{"formula": "AsSr(10-11) surface", "sg": "P-62m", "xc": "ML-r²SCAN", "predicted E_gap at the surface [eV]": 0.2}
{"formula": "Ca3LiO6Sb", "sg": "R-3c", "xc": "ML-r2SCAN shifted to the HSE06 gap", "α_dir(589 nm) [per μm]": 0}